# Neural-network predictions for real and hypothetical materials (not first-principles results)

ML-r2SCAN with HSE06 band edges predicts that Eu replacing Tm in double perovskite Ba2TmNbO6 (remark: further charges may be stable; 4f levels left out) has a (0/1-) defect level above the top of the valence band of 3.57 eV.

ML-r2SCAN with HSE06 band edges predicts that C replacing O in CuVO3 in R-3 (remark: further charges may be stable) has a (0/1-) defect level above the top of the valence band of 0.55 eV.

ML-r2SCAN with HSE06 band edges gives Sr replacing Ba in Ba2Ge in Pnma (remark: further charges may be stable) a (0/1-) defect level above the top of the valence band of 0.63 eV.

ML-DD-RSH-CAM gives Ca replacing Sm in Sm2(HPO3)3·H2O in P21/c (remark: further charges may be stable; 4f levels left out) a (0/1-) defect level above the top of the valence band of 2.33 eV.

ML-r2SCAN with HSE06 band edges predicts that W on Ta's site in RbTaO3 in C2/m (remark: further charges may be stable) has a (0/1-) defect level above the top of the valence band of 4.81 eV.

ML-r2SCAN with HSE06 band edges predicts that an As monovacancy in PtSi3As2 in P1 (remark: further charges may be stable) has a (0/1-) defect level above the top of the valence band of 0.39 eV.

ML-HSE06 predicts that an O monovacancy in CuMoC2O4NH5 in P-1 (remark: further charges may be stable) has a (0/1-) defect level above the top of the valence band of 3.14 eV.

ML-HSE06 gives C replacing O in ordered Ti0.5Hf0.5O2 in P-1 (remark: further charges may be stable) a (0/1-) defect level above the top of the valence band of 3.14 eV.

ML-r2SCAN+rVV10 with HSE06 band edges predicts that N replacing O in Rb2O2 (rubidium peroxide) in P-62m (remark: further charges may be stable) has a (0/1-) defect level above the top of the valence band of 3.12 eV.

ML-HSE06 gives N on O's site in YOF in P21/c (remark: further charges may be stable) a (0/1-) defect level above the top of the valence band of 2.55 eV.

ML-HSE06 predicts that N on Se's site in Ag2BeSnSe4 in I-4 (remark: further charges may be stable) has a (0/1-) defect level above the top of the valence band of 0.17 eV.

ML-r2SCAN+rVV10 with HSE06 band edges gives Au on Ge's site in Mg3SiGe2Sb4As2 in P21/m (remark: further charges may be stable) a (0/1-) defect level above the top of the valence band of 0.15 eV.

ML-DD-RSH-CAM predicts that K replacing Ba in Ba4Al2O7 in P21/c (remark: further charges may be stable) has a (0/1-) defect level above the top of the valence band of 1.93 eV.

ML-r2SCAN with HSE06 band edges predicts that Ni replacing Rh in Y3RhO6 in Ia-3 (remark: further charges may be stable) has a (0/1-) defect level above the top of the valence band of 1.19 eV.

ML-r2SCAN with HSE06 band edges gives Eu on In's site in In3GaP4 in P-43m (remark: further charges may be stable) a (0/1-) defect level above the top of the valence band of 0.74 eV.

ML-HSE06 gives a S-on-Cd antisite defect in Cu4CdSi2S7 in Cc (remark: further charges may be stable) a (0/1-) defect level above the top of the valence band of 0.78 eV.

ML-DD-RSH-CAM gives P replacing Si in Al4SiO8 in C2/m (remark: further charges may be stable) a (0/1-) defect level above the top of the valence band of 6.74 eV.

ML-r2SCAN with HSE06 band edges predicts that Co replacing Ti in Al2TiO5 (aluminium titanate) in Cmcm (remark: further charges may be stable) has a (0/1-) defect level above the top of the valence band of 2.03 eV.

ML-r2SCAN+rVV10 with HSE06 band edges predicts that Nb on W's site in WSeS in P-6m2 (remark: further charges may be stable) has a (0/1-) defect level above the top of the valence band of 0.08 eV.

ML-HSE06 predicts that Pt replacing In in AgIn2AsS2 in I-4m2 (remark: further charges may be stable) has a (0/1-) defect level above the top of the valence band of 0.67 eV.

ML-r2SCAN+rVV10 with HSE06 band edges gives C replacing As in NaCa2Y2AsS4 in C2/m (remark: further charges may be stable) a (0/1-) defect level above the top of the valence band of 0.59 eV.

ML-HSE06 predicts that Li replacing Be in Hg2BeTe3 in Cmc21 (remark: further charges may be stable) has a (0/1-) defect level above the top of the valence band of 0.01 eV.

ML-DD-RSH-CAM gives P replacing Ge in Ge2SiO6 in C2/c (remark: further charges may be stable) a (0/1-) defect level above the top of the valence band of 7.23 eV.

ML-HSE06 gives Ga replacing Si in Ba2Si3O8 (dibarium trisilicate) in P21/c (remark: further charges may be stable) a (0/1-) defect level above the top of the valence band of 1.22 eV.

ML-r2SCAN with HSE06 band edges gives As on S's site in CuSCN in P63mc (remark: further charges may be stable) a (0/1-) defect level above the top of the valence band of 1.26 eV.

ML-HSE06 gives Hf on Ac's site in Ra6Ac2Fe4O15 in C2 (remark: further charges may be stable) a (0/1-) defect level above the top of the valence band of 3.66 eV.

ML-r2SCAN with HSE06 band edges gives Se vacancy in Li2ScBSe4 in I-4 (remark: further charges may be stable) a (0/1-) defect level above the top of the valence band of 2.69 eV.

ML-r2SCAN with HSE06 band edges gives an Y monovacancy in YNiSb in F-43m (remark: further charges may be stable) a (0/1-) defect level above the top of the valence band of 0.12 eV.

ML-r2SCAN with HSE06 band edges predicts that Co replacing Zn in melilite-type Ca2ZnGe2O7 (remark: further charges may be stable) has a (0/1-) defect level above the top of the valence band of 4.98 eV.

ML-r2SCAN with HSE06 band edges predicts that Zn vacancy in AcLuZnSe4 in Fd-3m (remark: further charges may be stable) has a (0/1-) defect level above the top of the valence band of 0.32 eV.

ML-r2SCAN with HSE06 band edges gives Co replacing Hg in aktashite (Cu6Hg3As4S12) (remark: further charges may be stable) a (0/1-) defect level above the top of the valence band of 0.94 eV.

ML-r2SCAN with HSE06 band edges predicts that Cs replacing Ba in Ba5SrO6 in C2/m (remark: further charges may be stable) has a (0/1-) defect level above the top of the valence band of 0.47 eV.